Estimated by a model fitted to DFT

Q: What does ML-estimated HSE06 give for Bi_i in the -1 charge state in Al2O3 (R-3c) (corundum)?
A: The energy barrier for diffusion (excluding formation) is 1.28 eV.

Q: What does surrogate r2SCAN give for In(i) carrying total charge +1 in CdTe (zinc-blende)?
A: The hopping barrier for long-range diffusion is 0.83 eV.

Task: estimate the ML-predicted r2SCAN result for the +1 state of interstitial W in C (Fd-3m) (diamond-cubic).
Answer: migration energy 3.09 eV

Q: What does ML-estimated r2SCAN give for Si atom at an interstitial site in charge state -2 in GaSb (zinc-blende)?
A: The migration barrier is 0.91 eV.

Q: What does ML-predicted r2SCAN give for interstitial In carrying total charge +3 in SiC (4H)?
A: The migration barrier is 2.28 eV.

Q: What does estimated HSE06 give for the +2 state of the Mn interstitial in wurtzite AlN?
A: The energy barrier for diffusion (excluding formation) is 1.83 eV.

Q: What does ML-estimated HSE06 give for Fe in interstitial configuration with charge 0 in polar orthorhombic HfO2?
A: The migration barrier is 1.61 eV.

Task: estimate the estimated r2SCAN result for the interstitial Ta atom in the +1 charge state in WSe2 (P63/mmc) (bulk 2H).
Answer: long-range migration barrier 1.72 eV

Q: What does ML-predicted r2SCAN give for Fe(Zn) diffusing via V(Zn), q = 0 in zinc-blende ZnSe?
A: The long-range migration barrier is 1.51 eV.

Q: What does ML-HSE06 give for the Hf interstitial carrying total charge +4 in orthorhombic Si2N2O?
A: The migration barrier is 1.55 eV.

Q: What does ML-predicted HSE06 give for Ge migration by the interstitial mechanism in YF3 (Pnma) (orthorhombic, charge +4)?
A: The migration barrier is 1.93 eV.

Task: estimate the surrogate r2SCAN result for the -1 state of the N_O–V_O complex in GeO2 (P42/mnm) (rutile).
Answer: migration barrier 3.66 eV

Task: estimate the ML-estimated HSE06 result for mobile interstitial B in charge state -1 in LaAlO3 (R-3c) (rhombohedral).
Answer: diffusion barrier 1.91 eV

Task: estimate the surrogate HSE06 result for B migration by the interstitial mechanism in ZrO2 (P21/c) (monoclinic, charge -1).
Answer: kinetic barrier to long-range diffusion 1.74 eV

Task: estimate the estimated HSE06 result for Mo_i carrying total charge 0 in garnet Y3Al5O12.
Answer: hopping barrier for long-range diffusion 1.02 eV

Q: What does ML-estimated r2SCAN give for Mn_Mg + V_Mg complex carrying total charge +1 in MgO (Fm-3m) (rock-salt)?
A: The hopping barrier for long-range diffusion is 3.07 eV.

Q: What does ML-estimated r2SCAN give for C(Sc) diffusing via V(Sc) in the -2 charge state in Sc2O3 (bixbyite)?
A: The migration barrier is 2.56 eV.

Q: What does estimated r2SCAN give for interstitial Ar, q = 0 in HfZrO4 (ordered ferroelectric)?
A: The energy barrier for diffusion (excluding formation) is 1.54 eV.

Task: estimate the surrogate r2SCAN result for interstitial Sn in charge state +2 in La2O3 (hexagonal).
Answer: diffusion barrier 1.17 eV

Task: estimate the surrogate r2SCAN result for the 0 state of interstitial As atoms in zinc-blende GaP.
Answer: migration barrier 0.54 eV

Q: What does estimated r2SCAN give for S hopping via vacancies in CaF2 (Fm-3m) (fluorite-type, on F's site, paired with a vacancy of F, charge +2)?
A: The migration enthalpy is 1.68 eV.

Q: What does ML-r2SCAN give for Sc(Ru) diffusing via V(Ru) in hcp Ru?
A: The energy barrier for diffusion (excluding formation) is 2.46 eV.

Q: What does surrogate r2SCAN give for interstitial He atoms in charge state 0 in Ga2O3 (C2/m) (β-phase)?
A: The migration barrier is 0.56 eV.

Q: What does surrogate r2SCAN give for O on the Rh site paired with a Rh vacancy in Rh (fcc)?
A: The migration barrier is 1.08 eV.

Task: estimate the surrogate r2SCAN result for the Pt interstitial carrying total charge +1 in ZnS (zinc-blende).
Answer: migration barrier 0.47 eV

Q: What does estimated r2SCAN give for diffusing Ti interstitials in the 0 charge state in bixbyite Y2O3?
A: The diffusion barrier is 1.48 eV.

Task: estimate the surrogate HSE06 result for antimony migration by the interstitial mechanism in MoS2 (P63/mmc) (bulk 2H, charge -1).
Answer: long-range migration barrier 0.98 eV

Task: estimate the ML-HSE06 result for diffusing Te interstitials [+1] in zinc-blende BAs.
Answer: diffusion barrier 1.9 eV

Q: What does ML-predicted r2SCAN give for Te on N moving with a neighbouring V_N carrying total charge +2 in Si3N4 (β-phase)?
A: The long-range migration barrier is 5.08 eV.

Task: estimate the ML-estimated r2SCAN result for diffusing Mn interstitials in charge state +2 in litharge-type SnO.
Answer: energy barrier for diffusion (excluding formation) 0.62 eV

Task: estimate the surrogate r2SCAN result for La atom at an interstitial site in the +3 charge state in AlAs (zinc-blende).
Answer: migration barrier 1.75 eV

Task: estimate the estimated r2SCAN result for Te(i) in charge state +1 in WS2 (P63/mmc) (bulk 2H).
Answer: migration barrier 1.12 eV